Estimated by a model fitted to DFT

ML-predicted HSE06 predicts that a complex of an Al_W substitution and a F atom occupying a Se site in 2H-WSe2 (remark: shallow levels aren't counted) has a transition level above valence band (-1/-2) of 0.77 eV. ML-predicted HSE06 gives the B_Hf-Y_Hf complex in monoclinic HfO2 (remark: shallow levels aren't counted) a ε(0/-2) − E_V of 1.4 eV. estimated HSE06 predicts that the first-neighbour pair formed by Si occupying one O site and F on the O sublattice in β-Ga2O3 (C2/m) (remark: shallow levels aren't counted) has a transition level above valence band (+6/+5) of 0.55 eV. ML-estimated HSE06 gives a nearest-neighbor pair of interstitial C and a Zn atom occupying a C site in cubic diamond (C) (remark: shallow levels aren't counted) a (-1/-2) level measured from the valence band maximum of 4.18 eV. ML-estimated HSE06 predicts that a complex of an Y_B substitution and a F interstitial in bulk hexagonal BN (remark: shallow levels aren't counted) has a ε(0/-1) − E_V of 2 eV. surrogate HSE06 gives a complex of one B atom in place of a host Cu atom and Si substituting for Cu at nearest-neighbour separation in Cu2O (Pn-3m) (remark: shallow levels aren't counted) a transition level above valence band (+1/0) of 1.48 eV. surrogate HSE06 gives the Br_O-Cu_i complex in alpha-Al2O3 (R-3c) (remark: shallow levels aren't counted) a position of the 0/-2 level above the VBM of 7.78 eV. ML-predicted HSE06 predicts that a complex of Sn in place of one Mo atom and an Y atom occupying a Mo site in bulk 2H-MoS2 (remark: shallow levels aren't counted) has a location of ε(-1/-2) above the valence band edge of 0.53 eV. ML-estimated HSE06 predicts that a single W atom replacing Zr immediately neighbouring Hf occupying one Zr site in monoclinic ZrO2 (remark: shallow levels aren't counted) has a thermodynamic +2/+1 level above the valence band of 2.94 eV. surrogate HSE06 gives the B_Si substitutional defect as a nearest neighbour of the C-on-Si substitution in beta-Si3N4 (remark: shallow levels aren't counted) a position of the -1/-2 level above the VBM of 4.54 eV. ML-predicted HSE06 gives one Cr atom in an interstitial position paired with a single N interstitial at nearest-neighbour distance in 4H-SiC (P63mc) (remark: shallow levels aren't counted) a transition level above valence band (0/-1) of 3.03 eV. surrogate HSE06 predicts that interstitial Cr beside an extra, interstitial C atom in diamond cubic Si (Fd-3m) (remark: shallow levels aren't counted) has a location of ε(+1/0) above the valence band edge of 0.25 eV. ML-predicted HSE06 predicts that C on Te's site next to Na on Cd's site in zinc-blende CdTe (remark: shallow levels aren't counted) has a location of ε(-1/-3) above the valence band edge of 0.96 eV. surrogate HSE06 predicts that C on the N sublattice adjacent to an extra Cu atom between lattice sites in wurtzite GaN (P63mc) (remark: shallow levels aren't counted) has a +1/0 level relative to the VBM of 1.04 eV. ML-estimated HSE06 gives the Zn_Al-Be_i pair in wurtzite AlN (remark: shallow levels aren't counted) a +1/-1 level relative to the VBM of 4.53 eV. estimated HSE06 predicts that the Si_La-Ta_La complex in A-type La2O3 (remark: shallow levels aren't counted) has a thermodynamic charge transition level (+1/-1) from the valence band of 4.64 eV.